Formula  Symmetry  Functional  Result
Zn4Pt5 intermetallic  I4/mmm  ML-r2SCAN meta-GGA  Drude plasma energy ħΩ_p 5.75 eV
Ba3SrSn12 intermetallic  Pmm2  ML-r2SCAN meta-GGA  Drude plasma energy ħΩ_p 3.97 eV
Ta5V15Ge6P2Rh4  P-4m2  ML-r2SCAN meta-GGA  Drude plasma energy ħΩ_p 2.30 eV
LiIn2Fe3Ir10 intermetallic  Fm-3m  ML-r2SCAN meta-GGA  Drude plasma energy ħΩ_p 2.91 eV
P5Sn5S2  C2/m  ML-r²SCAN+rVV10  Drude plasma energy ħΩ_p 3.09 eV
NbRuPt intermetallic  Cm  ML-r2SCAN meta-GGA  Drude plasma energy ħΩ_p 4.16 eV
Ba8Ta3SbAs10  Cmcm  ML-r²SCAN+rVV10  Drude plasma energy ħΩ_p 1.16 eV
LuC2  I4/mmm  ML-r²SCAN, from the Fermi surface  average plasma frequency ω_p 7.46 eV
barium iron silicide (BaFe3Si2)  P6_3/mmc  ML-r2SCAN meta-GGA  Drude plasma energy ħΩ_p 4.12 eV
praseodymium palladium phosphide (PrPdP)  P6_3/mmc  ML-r2SCAN meta-GGA  Drude plasma energy ħΩ_p 2.39 eV
La2GePd2C6  R-3m  ML-r²SCAN+rVV10  Drude plasma energy ħΩ_p 3.23 eV
strontium gold nitride (Sr4Au2N)  I4/mmm  ML-r2SCAN meta-GGA  Drude plasma energy ħΩ_p 2.65 eV
Fe2Co5Rh intermetallic  Cmmm  ML-r2SCAN meta-GGA  Drude plasma energy ħΩ_p 6.05 eV
scandium cadmium silicide (Sc2Cd3Si)  Pmc2_1  ML-r2SCAN meta-GGA  Drude plasma energy ħΩ_p 2.75 eV
La2Mg8Ga12Pd9Au2  P-6m2  ML-r2SCAN meta-GGA  Drude plasma energy ħΩ_p 4.44 eV
Sc4Ga9Fe2 intermetallic  I4/mmm  ML-r²SCAN, from the Fermi surface  average plasma frequency ω_p 2.60 eV